Estimates, from a fitted model

# ML-estimated band gap E_g [eV]; ML-estimated polycrystalline shear modulus [GPa]; ML-estimated volume per atom [Å³]; ML-estimated thermal conductivity [W/(m K)]; ML-estimated formation enthalpy [eV/atom]
Sr3P0.06Sb0.94N: 1.14, 40.1, 27.6, 1.84, -1.08
LiCa0.75Hg2.25SbO6: 2.74, 41.0, 13.08, 1.42, -1.54
Ag3SeBr0.45I0.55: 0.89, 11.3, 23.9, 0.230, -0.23
BiAsSe3: 0.85, 17.4, 26.1, 0.62, -0.21
SrSe3: 1.55, 21.6, 26.2, 1.16, -1.15
Sr1.01Ga0.002In0.008Al0.01Te: 3.49, 21.7, 36.6, 3.41, -1.93
CsGaW2O8: 4.60, 22.0, 18.02, 2.34, -2.25
Ba4AsPO: 1.10, 21.8, 32.0, 0.74, -1.65
Cu2CdGeSSe3: 1.50, 23.6, 22.2, 1.53, -0.43
Ag2SrSiSe4: 1.60, 15.9, 24.7, 0.499, -0.85
Sm2Mn3Te6: 0.70, 22.8, 28.5, 1.00, -1.02
Rb2CdBr4: 4.14, 6.4, 36.6, 0.68, -1.67
Cs3Bi1.1Sb0.9Br9: 2.39, 7.3, 38.5, 0.241, -1.32
W2SBr2: 1.74, 15.1, 24.3, 2.25, -0.61
EuCd0.15SnHg0.85S4: 2.12, 18.3, 25.3, 0.86, -1.04
GdRbTe3Zn: 2.04, 12.8, 34.4, 0.87, -1.24
GdB(PO4)2: 7.50, 52, 11.56, 4.31, -3.01
ScB0.95Al0.05O3: 6.26, 84, 10.03, 18.3, -3.37
FeO2(SN)2: 2.39, 14.4, 16.86, 3.45, -0.40
Rb4Li2Ta2In2S11: 2.73, 14.2, 25.8, 0.83, -1.29
CsP2SeS6: 2.62, 6.6, 27.2, 1.01, -0.54
Sn0.8Ir0.2O2: 2.56, 91, 11.63, 21.7, -1.72
Sb0.1GaAs0.9: 1.13, 44.5, 23.2, 13.8, -0.38
Cd0.7Ni0.3O: 2.19, 53, 11.64, 5.4, -1.30
Sr0.995La0.005PtO3: 1.70, 62, 12.50, 4.73, -1.77
SrTa2Au2O9: 2.49, 54, 13.57, 2.55, -2.11
K2Mg3Se4: 3.56, 14.2, 27.4, 1.60, -1.50
PbPtCl6N4F12: 2.84, 5.3, 18.61, 0.79, -0.94
ScNb2RbO5: 1.12, 80, 13.17, 6.4, -2.89
Ga2MgS8Sc2Te: 1.97, 25.5, 22.2, 1.28, -1.37
Pb0.79Sr0.21Se: 0.70, 26.0, 29.1, 0.97, -0.84
Ho1.7Er0.3HfS5: 1.57, 45.7, 20.4, 1.11, -2.12